# Values estimated by a neural network for materials that may not exist (not simulated directly)

When Tl dissolved in Mo at 600 K is calculated with ML-r2SCAN, the Gibbs energy of GB segregation is -1.36 eV.
We ran ML-HSE06 on CuF₂ [P4₂/mnm] and found that its high-frequency dielectric constant ε∞ is 2.51.
We ran ML-r2SCAN on Nb6C5 on SiGe(110) and found that its interfacial energy σ is 1.05 J/m².
We ran ML-r²SCAN with HSE06's shift on amorphous Te-Ge-Sb (30 at.% Ge and 15 at.% Sb, balance Te) (remark: a learned potential made the glass; this method failed a lab check) and found that its estimated E_Tauc is 0.48 eV.
When NaHfV₂PtO₉ [C2/c] is calculated with ML-r²SCAN+U and HSE06, the high-frequency dielectric constant ε∞ is 4.47.
When amorphous Y33Al26Lu25La16 oxide is calculated with ML-r²SCAN with HSE06's shift (remark: a learned potential made the glass; this method failed a lab check), the estimated E_Tauc is 5.43 eV.
We ran ML-r2SCAN on a dilute solid solution of zinc in Sb [Fm3̄m] and found that its solution energy E_sol (elemental solute reference) is 0.25 eV.
We ran ML-r²SCAN+rVV10 with HSE06 band edges on a F4̄3m CdS(100)/P6₃/mmc BaNiO₃(112̄0) stack, fit 2 and found that its VBO (film − the substrate) is 1.48 eV.
When amorphous Nb-W-Sc (13 at.% W and 10 at.% Sc, balance Nb) is calculated with ML-r2SCAN (remark: a learned potential made the glass; the modulus is about 15% above a fully relaxed glass's), the modulus of elasticity is 99 GPa.
We ran ML-r2SCAN on Pd₂InSb [P6̄m2] and found that its estimated Eg is 0.00 eV.
When P3̄m1 Hf₂N₂S(011̄1) on Cmcm InVO₄(112) is calculated with ML-r²SCAN+rVV10 (remark: this method failed a lab check), the work of separation W_sep is 1.31 J/m².
When a dilute solid solution of manganese in Bi-II is calculated with ML-r²SCAN+rVV10, the solution energy E_sol (elemental solute reference) is 0.73 eV.
We ran ML-r2SCAN on 4H-SiC(0001̄) contacted by Ta₂B and found that its interfacial energy σ is 2.54 J/m².
We ran ML-HSE06 + SOC on CdS0.75Te0.25/Zn0.5Mg0.5Se on GaSb(001) (remark: this method failed a lab check) and found that its VBO (first layer − the second layer) is 0.31 eV.
We ran ML-HSE06 on a Zn atom occupying a Ga lattice site (Zn(Ga)) in GaAl₂Sb₃ [Cc] (remark: further charges may be stable) and found that its acceptor ionization energy (0/-1) is 0.01 eV.
When an interstitial H atom (Hᵢ) in AgS₆F₅ [Cmcm] is calculated with ML-r²SCAN+rVV10 with HSE06 band edges (remark: further charges may be stable), the (+1/0) CTL above the VBM is 0.83 eV.
When a neutral Mn vacancy in MnGe [P213] (Mn-rich) is calculated with ML-r2SCAN, the energy of formation is 0.75 eV.
We ran ML-r²SCAN+rVV10 on amorphous As27Ge26Te47 (remark: a learned potential made the glass) and found that its modulus of elasticity is 23.7 GPa.
When amorphous S-Ge-Te-As (30 at.% Ge, 15 at.% Te and 10 at.% As, balance S) is calculated with ML-r²SCAN+D3 (remark: a learned potential made the glass), the E_form is -0.14 eV atom⁻¹.
When CaCd₂(OH)₆·2H₂O [P2₁/c] is calculated with ML-r2SCAN, the effective hole mass is 6.2 m_e.
When a dilute Ga solute in Ta [Im-3m] is calculated with ML-r2SCAN, the solution energy E_sol (elemental solute reference) is -0.40 eV.
When Mn₁₂V₃GeC₁₃ [I4/mcm] is calculated with ML-r2SCAN, the estimated Eg is 0.00 eV.
When a Fm3̄m YP(100) contact on P6₃mc GaN(101̄0) is calculated with ML-r²SCAN+rVV10 with HSE06 band edges (remark: this method failed a lab check), the n-SBH is 1.21 eV.
We ran ML-r2SCAN on PrAuO₂ [R3̄m] and found that its high-frequency dielectric constant ε∞ is 4.96.